Calculated results with some random noise added

Formula  Case  Method  Transition level above valence band (+1/0) [eV]
cubic BN  Mg on B's site  approximate HSE06  -0.14